Formula & Theory & Remark & Density ρ [g/cm^3] \\
\hline
glassy Hf$_{0.7}$Si$_{0.24}$Zr$_{0.06}$O$_{0.918}$N$_{0.721}$ & ML-r²SCAN+rVV10 & a learned potential made the glass & 8.2 \\